Formula & Symmetry & System & Functional & Remark & Result \\
\hline
Hf$_{2}$Lu$_{2}$O$_{7}$ & #12 & Al$_{i}$ defect & an ML model of the study of a defect (r2SCAN, against HSE06's band edges, with one trapped carrier's self-interaction removed) & further charges may be stable & formation energy of the defect with the Fermi level at mid-gap, under growth conditions that favour it -0.92 eV \\
As$_{2}$MgO$_{10}$Ti$_{2}$ & #14 & Li$_{Mg}$ defect, at the allowed chemical potentials that minimize its formation energy & ML-r2SCAN with HSE06 band edges & further charges may be stable & defect formation energy with E$_{F}$ halfway between the VBM and CBM 0.75 eV \\
GaO$_{3}$Sc & #194 & Va$_{Sc}$ defect, at the allowed chemical potentials that minimize its formation energy & ML-r2SCAN with HSE06 band edges & further charges may be stable & defect formation energy with E$_{F}$ halfway between the VBM and CBM 3.32 eV \\
Cu$_{2}$HgS$_{2}$Se$_{2}$Si & #42 & P$_{S}$ defect, at the allowed chemical potentials that minimize its formation energy & ML-r2SCAN with HSE06 band edges & further charges may be stable & defect formation energy with E$_{F}$ halfway between the VBM and CBM 0.98 eV \\
AlTaO4 & Pbcn & Pt on Al's site & an ML model of the study of a defect (r2SCAN, against HSE06's band edges) & further charges may be stable & formation energy of the defect with the Fermi level at mid-gap, under growth conditions that favour it 1.17 eV \\
Nb3SBr7 & P3m1 & N on Br's site, in the growth that favours it most & ML-r2SCAN+rVV10 with HSE06 band edges & further charges may be stable & defect formation energy with E$_{F}$ halfway between the VBM and CBM 1.71 eV \\
SSn & #63 & H$_{i}$ defect & an ML model of the study of a defect (r2SCAN+rVV10, against HSE06's band edges) & further charges may be stable & formation energy of the defect with the Fermi level at mid-gap, under growth conditions that favour it 1.51 eV \\
AgBi$_{2}$ClSe$_{3}$ & #11 & F$_{Se}$ defect, at the allowed chemical potentials that minimize its formation energy & ML-r2SCAN+rVV10 with HSE06 band edges & further charges may be stable & defect formation energy with E$_{F}$ halfway between the VBM and CBM 0.62 eV \\